Estimates only: a machine-learned model predicted what each named method would give, and no value below is a calculation or measurement. Some random noise has been added.

With the ML-DFT (r2SCAN) functional, the segregation energy (minimum dopant energy over interface sites minus its energy within the semiconductor) for the cobalt monosilicide/SiGe(001) interface with interstitial Ru (remark: an idealized interface) works out to -3.19 eV.
The ML-r2SCAN+rVV10 value of the work of separation (relaxed, with the impurity staying on whichever surface gives the lower energy) for the yttrium(0001)/anti-CdI2-structured tantalum hemicarbide (01-11) boundary decorated with S at 1.50 monolayer coverage (remark: this method has passed no lab check, and failed one on pairs that react) is 1.8 J m-2.
Note that the ML-DFT (r2SCAN) interfacial dopant segregation energy for a single Hf interstitial at the boundary between germanium(110) and a film of copper (remark: an idealized interface) is -2.5 eV.
System: a-Ga2O3 on germanium(001) with substitutional C at the interface (remark: an idealized interface; a learned potential made the glass); functional: ML-DFT (r2SCAN); dopant segregation energy (best interface site relative to the semiconductor interior, negative if the interface is preferred): about -1.0 eV.
